A neutral oxygen vacancy in tetragonal B$_{3}$RbO$_{5}$ (space group #130) (under oxygen-rich conditions) was studied in ML-r²SCAN, where its change in total magnetic moment equals 0.0 Bohr magnetons.

A neutral niobium vacancy in hexagonal Nb$_{3}$Te$_{4}$ (space group #176) (under niobium-rich conditions) was studied in ML-r²SCAN, where its change in total magnetic moment equals 0.0 Bohr magnetons.

Within ML-r²SCAN, a neutral tin vacancy in hexagonal MgSn (space group #194) (under tin-rich conditions) is found to have a change in total magnetic moment of 0.0 Bohr magnetons.

A neutral neodymium vacancy in monoclinic Ca$_{2}$NdNbO$_{6}$ (space group #7) (under neodymium-rich conditions) was studied in ML-r²SCAN (remark: 4f moments left out), where its change in total magnetic moment equals 1.0 Bohr magnetons.

A neutral potassium vacancy in hexagonal MnK$_{3}$Se$_{6}$ (space group #182) (under potassium-rich conditions) was studied in ML-r²SCAN, where its change in total magnetic moment equals 0.0 Bohr magnetons.

Within ML-r²SCAN, a neutral lanthanum vacancy in monoclinic LaSnO$_{4}$ (space group #14) (under lanthanum-rich conditions) is found to have a change in total magnetic moment of 1.1 Bohr magnetons.

Within ML-r²SCAN, a neutral Zn vacancy in Cu2ZnGeSe4 (space group Pmn21) (Zn-rich) is found to have a change in total magnetic moment of 0.0 Bohr magnetons.

A neutral platinum vacancy in cubic GePt$_{2}$ (space group #227) (under platinum-rich conditions) was studied in ML-r²SCAN, where its change in total magnetic moment equals 0.0 Bohr magnetons.

Within ML-r²SCAN, a neutral Ba vacancy in BaSbO3 (space group C2/m) (Ba-rich) is found to have a change in total magnetic moment of 0.0 Bohr magnetons.

Within ML-r2SCAN+rVV10, V_Mg⁰ in Li₂MgSiTe₄ (space group I-42m) (Mg-rich) is found to have a change in total magnetic moment of 0.4 Bohr magnetons.

Within ML-r²SCAN, a neutral titanium vacancy in monoclinic La$_{2}$TiPt$_{5}$ (space group #15) (under titanium-rich conditions) is found to have a change in total magnetic moment of 0.0 Bohr magnetons.

A neutral sulfur vacancy in orthorhombic Sr$_{2}$Sb$_{2}$S$_{5}$ (space group #46) (under sulfur-rich conditions) was studied in ML-r²SCAN, where its change in total magnetic moment equals 0.0 Bohr magnetons.

Within ML-r²SCAN, a neutral Y vacancy in Y2MnIn (space group F-43m) (Y-rich) is found to have a change in total magnetic moment of -0.3 Bohr magnetons.

Within ML-r²SCAN, a neutral boron vacancy in trigonal BSn$_{4}$ (space group #152) (under boron-rich conditions) is found to have a change in total magnetic moment of 0.0 Bohr magnetons.

A neutral Eu vacancy in Sr3Eu4O9 (space group Cmm2) (Eu-rich) was studied in ML-r²SCAN, where its change in total magnetic moment equals -5.1 Bohr magnetons.

A neutral silver vacancy in hexagonal Ag$_{2}$Ta$_{9}$S$_{6}$ (space group #189) (under silver-rich conditions) was studied in ML-r²SCAN, where its change in total magnetic moment equals 0.0 Bohr magnetons.

Within ML-r²SCAN, a neutral silicon vacancy in tetragonal YNiSi (space group #129) (under silicon-rich conditions) is found to have a change in total magnetic moment of 0.0 Bohr magnetons.

A neutral phosphorus vacancy in hexagonal Rb$_{3}$Ti$_{3}$P$_{7}$S$_{25}$ (space group #173) (under phosphorus-rich conditions) was studied in ML-r2SCAN+rVV10, where its change in total magnetic moment equals 1.0 Bohr magnetons.

A neutral tungsten vacancy in triclinic W$_{3}$S$_{4}$ (space group #2) (under tungsten-rich conditions) was studied in ML-r²SCAN, where its change in total magnetic moment equals 0.0 Bohr magnetons.

A neutral silver vacancy in monoclinic LaAg$_{2}$F$_{6}$ (space group #12) (under silver-rich conditions) was studied in ML-r²SCAN, where its change in total magnetic moment equals 0.9 Bohr magnetons.

Within ML-r²SCAN, a neutral O vacancy in MgSn3Bi2O10 (space group Fm-3m) (O-rich) is found to have a change in total magnetic moment of 0.0 Bohr magnetons.

Within ML-r²SCAN, a neutral copper vacancy in tetragonal Cu$_{3}$TeSe$_{4}$ (space group #121) (under copper-rich conditions) is found to have a change in total magnetic moment of 0.0 Bohr magnetons.

A neutral tantalum vacancy in tetragonal TiTaC$_{2}$ (space group #123) (under tantalum-rich conditions) was studied in ML-r²SCAN, where its change in total magnetic moment equals 0.0 Bohr magnetons.

Within ML-r²SCAN, a neutral Ag vacancy in Ca4PdAg3 (space group P4/mmm) (Ag-rich) is found to have a change in total magnetic moment of 0.0 Bohr magnetons.